{"compound": "(01-12) CaNiF₆ surface", "space_group": "R-3, #148", "system": "from the bulk band edges", "method": "ML-DFT-HSE06", "ionization energy [eV]": 11.05}
{"compound": "(10-10) beta-quartz-type AlPO₄ surface", "system": "from the bulk band edges", "method": "ML-DFT-r2SCAN", "ionization energy [eV]": 8.81}